At the ML-DFT-r2SCAN level, tetragonal AlZnNa₄Si₄Se₁₂Cl (I4̄) shows an unsigned hydrostatic piezo coefficient dh of 0.10 pC/N.
According to ML-r²SCAN+U and HSE06, monoclinic Nb₅CuLi₄O₁₀ (Pm) has an unsigned hydrostatic piezo coefficient dh of 1.16 pC/N.
According to ML-DFT-r2SCAN, rhombohedral TiAsPSe₆ (R3) has an unsigned hydrostatic piezo coefficient dh of 3.62 pC/N.
According to ML-DFT-r2SCAN, CdN2 (Pna21) has an unsigned hydrostatic piezo coefficient dh of 1.47 pC/N.
According to ML-DFT-r2SCAN, tetragonal Sn₂ZnBP₃ (I4̄2d) has an unsigned hydrostatic piezo coefficient dh of 0.17 pC/N.
At the ML-r²SCAN+rVV10 and r²SCAN level, Sn3GeTe4 (Pm) shows an unsigned hydrostatic piezo coefficient dh of 14.18 pC/N.
At the ML-r²SCAN+rVV10 and r²SCAN level, orthorhombic MgCaSrP₂ (Cmc2₁) shows an unsigned hydrostatic piezo coefficient dh of 6.37 pC/N.
According to ML-DFT-r2SCAN, orthorhombic PtZnO₃ (Pmn2₁) has an unsigned hydrostatic piezo coefficient dh of 2.30 pC/N.
According to ML-DFT-r2SCAN, tetragonal InZn₁₄CuS₁₆ (I4̄2m) has an unsigned hydrostatic piezo coefficient dh of 0.00 pC/N.
According to ML-r²SCAN+U and HSE06, CoGeO2 (P1) has an unsigned hydrostatic piezo coefficient dh of 18.24 pC/N.
According to ML-DFT-r2SCAN, tetragonal SnGeSi₂ (I4̄2d) has an unsigned hydrostatic piezo coefficient dh of 0.00 pC/N.
According to ML-r²SCAN+U and HSE06, monoclinic BiNiFeSbO₆ (C2) has an unsigned hydrostatic piezo coefficient dh of 10.03 pC/N.
At the ML-DFT-r2SCAN level, tetragonal SnGe₂Si (I4̄2d) shows an unsigned hydrostatic piezo coefficient dh of 0.01 pC/N.
According to ML-r²SCAN+rVV10 and r²SCAN, orthorhombic GaAsS₄ (Pna2₁) has an unsigned hydrostatic piezo coefficient dh of 1.01 pC/N.
At the ML-DFT-r2SCAN level, wurtzite-stannite MgCu₂SiSe₄ shows an unsigned hydrostatic piezo coefficient dh of 0.52 pC/N.
According to ML-DFT-r2SCAN, monoclinic YKP₄O₁₂ (P2₁) has an unsigned hydrostatic piezo coefficient dh of 3.78 pC/N.
According to ML-r²SCAN and HSE06, hexagonal CuHo₃SiS₇ (P6₃) has an unsigned hydrostatic piezo coefficient dh of 11.16 pC/N.
At the ML-DFT-r2SCAN level, Li2GeSiS4 (Pmn21) shows an unsigned hydrostatic piezo coefficient dh of 2.28 pC/N.
At the ML-DFT-r2SCAN level, BaLa3GaB2Se12 (Cmc21) shows an unsigned hydrostatic piezo coefficient dh of 4.41 pC/N.
At the ML-DFT-r2SCAN level, monoclinic Y₂SrSi₂S₈ (Cc) shows an unsigned hydrostatic piezo coefficient dh of 5.01 pC/N.
According to ML-r²SCAN+rVV10 and r²SCAN, orthorhombic ZnCa₂As₂ (Cmc2₁) has an unsigned hydrostatic piezo coefficient dh of 7.31 pC/N.
At the ML-DFT-r2SCAN level, tetragonal BaMgSe₂ (I4̄2d) shows an unsigned hydrostatic piezo coefficient dh of 0.25 pC/N.
According to ML-DFT-r2SCAN, monoclinic Sc₃GaN₄ (Cm) has an unsigned hydrostatic piezo coefficient dh of 6.49 pC/N.
At the ML-r²SCAN+rVV10 and r²SCAN level, LaInSe2 (Amm2) shows an unsigned hydrostatic piezo coefficient dh of 1.76 pC/N.